Predictions of a model fitted to DFT for possibly hypothetical materials (not simulated directly).

| Formula | Space group | Case | Functional | Remark | Result |
|---|---|---|---|---|---|
| orthorhombic Sr2Sc2O5 | Ima2 | - | ML-DFT (r2SCAN) | - | total (electronic + ionic) dielectric constant 16.5 |
| orthorhombic gallium tantalate | Pnc2 | Ga–Ta antisite pair, charge: 0 | ML-DFT (r2SCAN) | - | total energy change on exchanging the positions of two nearby atoms 0.83 eV |
| orthorhombic Fr2KTlCl6 | Pmm2 | - | ML-r2SCAN+rVV10 | - | ΔHf -1.79 eV/atom |
| Ir2PtB2 | I4/mmm | - | ML-DFT (r2SCAN) | - | ħω_p 6.28 eV |
| TiCrCuAl | F-43m | Cr migration by the vacancy mechanism, path: the easiest | ML-r2SCAN on a learned potential's paths | - | diffusion barrier 1.22 eV |
| Cs2PdTe2 | Immm | interstitial H | an ML model of the study of a defect (r2SCAN+rVV10, against HSE06's band edges, with one trapped carrier's self-interaction removed) | further charges may be stable | defect formation energy for a midgap Fermi level, minimized over the allowed atomic chemical potentials 1.70 eV |
| monoclinic HfGe3Cl4O6 | C2/c | - | ML-DFT (r2SCAN) | - | direction-averaged coefficient of linear thermal expansion (CLTE) at 300 K 13.1 ×10⁻⁶ K⁻¹ |
| amorphous Zr40Hf34La26 oxide | - | - | ML-r2SCAN with HSE06's shift | a learned potential made the glass; this method failed a lab check | predicted Tauc gap 5.28 eV |
| rhombohedral RhV | R-3m | (10-14) surface | ML-DFT (r2SCAN) | - | γ_surf 2.49 J/m² |
| monoclinic V2AsO6 | P21/c | - | ML-r2SCAN+U | - | ΔHf -2.08 eV/atom |
| tetragonal ScAc2BiThO4Te | P4/nmm | temperature: 300 | ML-DFT (r2SCAN) | - | direction-averaged phonon thermal conductivity of the isotopically pure crystal at 300 K from the Boltzmann transport equation with r2SCAN 5.5 W/m·K |
| RbScO2 | P63/mmc | (20-23) surface | ML-DFT (r2SCAN) | - | IP 3.21 eV |
| rhombohedral NaSr3TaO6 | R-3c | - | ML-G0W0 with spin-orbit coupling | - | predicted bandgap 6.20 eV |
| amorphous Hf46Al38La16 oxide | - | - | ML-r2SCAN+rVV10 | a learned potential made the glass | Young's modulus 131 GPa |
| non-crystalline gallium tantalum lanthanum oxynitride (Ta/(Ga+Ta+La) = 0.23, La/(Ga+Ta+La) = 0.07, N/(N+O) = 0.19) | - | - | an ML model of a learned potential | - | mass density ρm 5.54 g cm⁻³ |
| Cu(111)/ReB2(10−10) (rhenium diboride structure) | - | - | ML-r2SCAN+rVV10 | this method failed a lab check | interfacial work of separation 3.90 J/m² |